Machine-learning estimates for known or invented materials:

Rb2Sr8Te9 [I-43m]; ML-hybrid DFT (HSE06); clamped-ion dielectric permittivity ε(∞) 4.81
KSb2Se4 [P-1]; ML-DFT (r2SCAN); r2SCAN high-frequency relative permittivity 9.1
MgCu3Fe2Sb2O12 [Pn-3]; ML-r2SCAN+U and HSE06; clamped-ion dielectric permittivity ε(∞) 4.80
ZrTiBi2O7 [P21212]; ML-r2SCAN and PBEsol; clamped-ion dielectric permittivity ε(∞) 6.51
ordered Ba1.5Sr0.5GaBi3O8 [P4/mmm]; ML-hybrid DFT (HSE06); clamped-ion dielectric permittivity ε(∞) 4.96
RaSrPtO3 [C2/m]; ML-DFT (r2SCAN); clamped-ion dielectric permittivity ε(∞) 5.46
Rb2Cr2NpS6 [C2/m]; ML-DFT (r2SCAN); clamped-ion dielectric permittivity ε(∞) 5.74
NpSbO4 [I41/amd]; ML-DFT (r2SCAN); r2SCAN high-frequency relative permittivity 6.17